1. PdZr3C2Se2 (P3m1): ML-DFT-r2SCAN modulus of rigidity (G) 72 GPa
2. LuSiAg (P63mc): ML-DFT-r2SCAN estimated energy band gap 0.00 eV
3. amorphous In0.07Te0.42Se0.51: ML-r2SCAN with HSE06's shift (remark: a learned potential made the glass; this method failed a lab check) estimated E_Tauc 0.74 eV
4. ScPt3 in contact with AlGaN2 (000-1): ML-r2SCAN with HSE06 band edges (remark: this method failed a lab check) φBn 1.76 eV